NTi2O4 (Cmcm), (130) surface | ML-DFT (r2SCAN) | work function 4.70 eV
RuAl(110)/GaN(11−20) | ML-r²SCAN+rVV10 with HSE06 band edges | electron barrier 1.32 eV
monolayer WS2/a-Al0.7Ho0.3O1.5 interface | ML-r²SCAN with hybrid band edges (remark: a learned potential made the glass; this method failed a lab check; 4f levels left out) | electron barrier 2.34 eV
Cd(0001)/Pt2Si(101) | ML-r²SCAN+rVV10 (remark: this method failed a lab check) | work of separation 1.87 J/m²
LaCuSe2 (P21/c, No. 14), La vacancy (V_La), in the growth that favours it most | ML-r²SCAN with HSE06 band edges (remark: further charges may be stable) | formation energy with Fermi level in mid gap 0.95 eV
Ga0.1875Al0.8125As/Al0.5Ga0.5As0.25P0.75 heterostructure, strained to AlP0.75Sb0.25 (001) | ML-HSE06 + spin-orbit coupling (remark: this method failed a lab check) | hole barrier from the first layer into the second 0.08 eV
ZnInAlO4 (Cmcm, No. 63), Sc substitutional on In (Sc_In) | ML-r²SCAN with HSE06 band edges (remark: further charges may be stable) | transition level above valence band (0/-1) 4.01 eV
La(111)/brookite-type TiO2(110) | ML-r²SCAN+rVV10 (remark: this method failed a lab check) | work of separation 2.55 J/m²